At the ML-r2SCAN+U level, Tc₂MnIrO₈ (space group Cmmm, No. 65) shows a longitudinal sound velocity of 6.85 km/s.
At the ML-r²SCAN level, Mn2CoGa (space group F-43m) shows a longitudinal sound velocity of 5.38 km/s.
At the ML-r²SCAN level, MgScF₅ (space group Immm, No. 71) shows a longitudinal sound velocity of 7.21 km/s.
At the ML-r²SCAN level, YHf2Ge4N9 (space group P212121) shows a longitudinal sound velocity of 6.25 km/s.